Rough figures, taken from calculations and perturbed at random.

The short answer is that the approximate DFT (r2SCAN) (+1/0) thermodynamic transition level above the valence band edge for the Au$_{Si}$-B$_{Si}$ complex in Si (silicon) is 0.0 eV.
Applied to a Σ19(331) boundary in cobalt with nitrogen occupying interstitial position 1, approximate DFT (r2SCAN) gives the average segregation energy per defect as about -0.90 eV.
Using approximate hybrid DFT (HSE06), we find that the complex binding energy (positive if bound) for E$_F$ at midgap for the V$_{Si}$-F$_{i}$ complex in 4H-silicon carbide (remark: v_Si–F_i can rearrange into a lower defect; v_Si can rearrange into a lower defect) is 3.69 eV.
We consider diffusion of Ti-site Zr via Ti vacancies in hcp titanium (#194), for which the approximate DFT (r2SCAN) dopant–vacancy binding energy (positive for a bound pair) is 0.1 eV.
Question: For interstitial Mo (Mo$_{i}$) diffusion in zinc blende boron arsenide (#216, neutral) (remark: In r2SCAN the search met a form with two or more host atoms on other elements' sites, 2.7 eV under the path's top), what is the migration barrier for 3D percolation in approximate DFT (r2SCAN)? Answer: about 3.8 eV.
For In0.5625Ga0.4375As/In0.875Ga0.125P on InP(001), we find the approximate HSE06 with spin–orbit coupling CBO (In$_{0.875}$Ga$_{0.125}$P relative to In$_{0.5625}$Ga$_{0.4375}$As) to be 0.3 eV.
For reference, the approximate DFT (r2SCAN) max. E$_{TS}$ over solute jumps for diffusion of Ga-site Zn via Ga vacancies in GaN (gallium(III) nitride) (-4 charge state) (remark: The guest and the vacancy have formal charges of one sign, so they may repel, and be kept together only by the definition) is about 2.03 eV.
For a system consisting of the O$_{i}$-O$_{i}$ complex in quartz (silicon dioxide) (#154) (remark: O_i–O_i(-3) is lower with its parts further apart; O_i–O_i(-3) may not be converged), the approximate hybrid DFT (HSE06) (-2/-3) thermodynamic transition level above the valence band edge is about 6.9 eV.
Density functional theory with approximate HSE06 with spin–orbit coupling puts the energy change on segregation from the bulk for tin incorporated on the silicon site surrounded by 1 Ti, 2 Ge and 2 Si (plane 1, site 2) in sample 2 of Si$_{0.5}$Ge$_{0.5}$ contacted with amorphous Ti$_{0.33}$(Si,Ge)0.67 at -0.13 eV.
Applied to the point defect C$_{O}$ in m-zirconium dioxide, approximate DFT (r2SCAN) gives the metastable (+3/+2) thermodynamic transition level above the valence band edge as 1.77 eV.
